Predictions of a model fitted to DFT (not first-principles results)

When InMg8 (space group #139) is calculated with ML-r²SCAN, the Poisson's ratio is 0.273. We ran ML-r2SCAN+U on CaCo(CO3)2 (space group R-3) and found that its Poisson's ratio is 0.321. We ran ML-r²SCAN on Nb5Ag13 (space group #65) and found that its Poisson's ratio is 0.358. We ran ML-r²SCAN on Sc4Mn3V3Cr2 (space group #1) and found that its Poisson's ratio is 0.237. When Na2SeO3 (space group #147) is calculated with ML-r²SCAN, the Poisson's ratio is 0.261. We ran ML-r²SCAN on K4Ga3Si3O12Br (space group #218) and found that its Poisson's ratio is 0.291. We ran ML-r²SCAN on Y2Mo4O15 (space group P21/c) and found that its Poisson's ratio is 0.247. When MgRh3Si7 (space group #167) is calculated with ML-r²SCAN, the Poisson's ratio is 0.296. We ran ML-r²SCAN on Y4Pd2Cu5 (space group P2/m) and found that its Poisson's ratio is 0.369. We ran ML-r²SCAN on ZnSiNP (space group R3m) and found that its Poisson's ratio is 0.252. We ran ML-r²SCAN on Th2In7 (space group #55) and found that its Poisson's ratio is 0.281. We ran ML-r²SCAN on YPd2Cu2Ag (space group #44) and found that its Poisson's ratio is 0.325. We ran ML-r²SCAN on Rh5Ir4Ag (space group #123) and found that its Poisson's ratio is 0.269. When Th2PdGa2 (space group #65) is calculated with ML-r²SCAN, the Poisson's ratio is 0.323. We ran ML-r2SCAN+U on CaLaCrSnO6 (space group Pc) and found that its Poisson's ratio is 0.284. When V3ZnB4 (space group #47) is calculated with ML-r²SCAN, the Poisson's ratio is 0.191.